# Predictions of a model fitted to DFT for known or invented materials (not first-principles results)

| Formula | Functional | Remark | p-type Schottky barrier height [eV] |
|---|---|---|---|
| Fm-3m TiN(100) on F-43m ScAuSn(100) | ML-r²SCAN+rVV10 with HSE06 band edges | this method failed a lab check | -0.2 |
| cubic ScPt₃(110)/orthorhombic P(010) stack | ML-r²SCAN+rVV10 with HSE06 band edges | this method failed a lab check | 0.2 |
| face-centered cubic Al(110)/B1 HoN(100) stack | ML-r²SCAN+rVV10 with HSE06 band edges | this method failed a lab check; 4f levels left out | 1.1 |
| I4/mcm Pt3Ge(101) on P3221 SiO2(10-10) | ML-r²SCAN+rVV10 with HSE06 band edges | this method failed a lab check | 3.5 |